Surrogate-model predictions

{"compound": "diiridium phosphide (111)/silver indium telluride (001) interface", "method": "ML-estimated r2SCAN+rVV10", "remark": "this method failed a lab check: work of separation", "ideal work of separation (W_sep) [J m-2]": 1.9}
{"compound": "niobium arsenide (101)/barium hexafluorostannate (112̄0) interface", "method": "ML-estimated r2SCAN+rVV10", "remark": "this method failed a lab check: work of separation", "ideal work of separation (W_sep) [J m-2]": 0.5}
{"compound": "hexagonal cobalt (101̄1)/monoclinic molybdenum dioxide (101̄) interface", "method": "ML-estimated r2SCAN+rVV10", "ideal work of separation (W_sep) [J m-2]": 2.1}
{"compound": "ThIr₅ (0001)/rhodium (111) interface", "method": "ML-estimated r2SCAN+rVV10", "ideal work of separation (W_sep) [J m-2]": 5}
{"compound": "molybdenum diselenide (0001)/MgBe₂N₂ (101̄1) interface", "method": "ML-estimated r2SCAN+rVV10", "ideal work of separation (W_sep) [J m-2]": 0.4}
{"compound": "gold (110)/ferric oxide (0001) interface", "method": "ML-estimated r2SCAN+rVV10", "remark": "this method failed a lab check: work of separation", "ideal work of separation (W_sep) [J m-2]": 1.3}
{"compound": "potassium cuprate(III) (110)/MgPSe₃ (0001) interface", "method": "ML-estimated r2SCAN+rVV10", "ideal work of separation (W_sep) [J m-2]": 0.2}
{"compound": "barium stannate (110)/lanthanum scandate (001) interface", "method": "ML-estimated r2SCAN+rVV10", "ideal work of separation (W_sep) [J m-2]": 3.2}
{"compound": "Ir₃Ge₇ (110)/tetraindium tritelluride (010) interface", "method": "ML-estimated r2SCAN+rVV10", "remark": "this method failed a lab check: work of separation", "ideal work of separation (W_sep) [J m-2]": 0.8}
{"compound": "P63mc CdSe(0001)B on R-3m B(10-11)", "method": "ML-estimated r2SCAN+rVV10", "ideal work of separation (W_sep) [J m-2]": 2}
{"compound": "Pd₃Sn (111)/germanium (100) interface", "method": "ML-estimated r2SCAN+rVV10", "remark": "this method failed a lab check: work of separation", "ideal work of separation (W_sep) [J m-2]": 2.2}
{"compound": "Pm-3m LaSn3(100) on P4/mmm MnPt(101)", "method": "ML-estimated r2SCAN+rVV10", "ideal work of separation (W_sep) [J m-2]": 2.3}
{"compound": "Zr₃Te (101)/hafnium (0001) interface", "method": "ML-estimated r2SCAN+rVV10", "ideal work of separation (W_sep) [J m-2]": 3.1}
{"compound": "praseodymium (0001)/YZn (110) interface", "method": "ML-estimated r2SCAN+rVV10", "ideal work of separation (W_sep) [J m-2]": 1.9}
{"compound": "platinum silicide (101)/potassium tetrachloroplatinate (100) interface", "method": "ML-estimated r2SCAN+rVV10", "remark": "this method failed a lab check: work of separation", "ideal work of separation (W_sep) [J m-2]": 0.3}
{"compound": "Hf₂Ge (101)/Ag₂BaS₂ (101̄1) interface", "method": "ML-estimated r2SCAN+rVV10", "remark": "this method failed a lab check: work of separation", "ideal work of separation (W_sep) [J m-2]": 1.6}
{"compound": "niobium digermanide (101̄0)/CuAl (001) interface", "method": "ML-estimated r2SCAN+rVV10", "ideal work of separation (W_sep) [J m-2]": 2.8}
{"compound": "P63mc AlN(10-10) on C2/c Al2Ge2O7(100)", "method": "ML-estimated r2SCAN+rVV10", "ideal work of separation (W_sep) [J m-2]": 2}
{"compound": "titanium (0001)/potassium (110) interface", "method": "ML-estimated r2SCAN+rVV10", "ideal work of separation (W_sep) [J m-2]": 0.9}
{"compound": "iron monostannide (101̄0)/MgB₉N (101̄1) interface", "method": "ML-estimated r2SCAN+rVV10", "remark": "this method failed a lab check: work of separation", "ideal work of separation (W_sep) [J m-2]": 2.2}
{"compound": "Pm-3m HoMg(100) on Fm-3m HoS(100)", "method": "ML-estimated r2SCAN+rVV10", "ideal work of separation (W_sep) [J m-2]": 1.7}
{"compound": "neodymium monotelluride (100)/rubidium hexachloroplatinate (100) interface", "method": "ML-estimated r2SCAN+rVV10", "remark": "this method failed a lab check: work of separation", "ideal work of separation (W_sep) [J m-2]": 0.4}
{"compound": "β-MoTe₂ (001)/niobium monoxide (100) interface", "method": "ML-estimated r2SCAN+rVV10", "ideal work of separation (W_sep) [J m-2]": 1.5}
{"compound": "silver (111)/barium aluminate (101̄0) interface", "method": "ML-estimated r2SCAN+rVV10", "remark": "this method failed a lab check: work of separation", "ideal work of separation (W_sep) [J m-2]": 0.9}
{"compound": "chromium (110)/magnesium carbonate (101̄4) (calcite type) stack", "method": "ML-estimated r2SCAN+rVV10", "remark": "this method failed a lab check: a work of adhesion's change between two substrates", "separation work [J m-2]": 0.7}
{"compound": "palladium monogermanide (111)/BaAu₂O₄ (110) interface", "method": "ML-estimated r2SCAN+rVV10", "remark": "this method failed a lab check: work of separation", "ideal work of separation (W_sep) [J m-2]": 2}
{"compound": "tantalum (110)/Nb₃B₄ (101) interface", "method": "ML-estimated r2SCAN+rVV10", "ideal work of separation (W_sep) [J m-2]": 6.4}
{"compound": "Pm (0001)/silicon carbide (111)B (F4̄3m) interface", "method": "ML-estimated r2SCAN+rVV10", "remark": "this method failed a lab check: work of separation", "ideal work of separation (W_sep) [J m-2]": 4.1}
{"compound": "Im-3m Fe(111) on P-3m1 CaZn2As2(0001)", "method": "ML-estimated r2SCAN+rVV10", "remark": "this method failed a lab check: work of separation", "ideal work of separation (W_sep) [J m-2]": 2.5}
{"compound": "lanthanum monoselenide (100)/TiAlN₂ (001) [rock salt (100)] interface", "method": "ML-estimated r2SCAN+rVV10", "ideal work of separation (W_sep) [J m-2]": 1}
{"compound": "Be(0001) on MoN(10−10) (δ-MoN structure)", "method": "ML-estimated r2SCAN+rVV10", "remark": "this method has passed no lab check, and failed one on pairs that react", "separation work [J m-2]": 2.7}
{"compound": "hafnium diboride (101̄1)/antimony (0001) interface", "method": "ML-estimated r2SCAN+rVV10", "ideal work of separation (W_sep) [J m-2]": 1.2}